Values estimated by a neural network

With ML-r²SCAN+rVV10, we obtain for a (010)-oriented surface of Sr₅CaO₆ (C2/m, #12) (from the bulk band edges) an electron affinity χ of 0.0 eV.
Calculations on Fm-3m Ag(111) on P42/mnm MgSb2O6(100) with ML-r²SCAN+rVV10 yield an interface dipole potential of -2.0 eV.
With ML-r²SCAN, we obtain for Sc2MgPt2 (Immm) a F_vib including zero-point energy at 50 K of 28 meV atom⁻¹.
With ML-r²SCAN, we obtain for Al₄Zn₂GaIr₂Rh₃ (Pmc2₁, #26) a solar absorptivity of the opaque material of 45 %.
With ML-r²SCAN+rVV10, we obtain for K₂CdSnS₄ (I4̄2m, #121) a largest gap in the vibrational density of states (VDOS) of 49 cm⁻¹.
Calculations on Sr₃Cu₄Zn₄ (Immm, #71) with ML-r²SCAN yield an imaginary part of the dielectric constant due to interband transitions at 0.5 eV of 85.
With ML-r²SCAN, we obtain for Ca₂NiRh₄B₄ (Fmmm, #69) an imaginary part of the dielectric constant due to interband transitions at 0.5 eV of 22.
With ML-r²SCAN, we obtain for RaSr₃Zn₄Se₂S₂O₄ (P3m1, #156) an equivalent Debye temperature for the first phonon frequency moment of 397 K.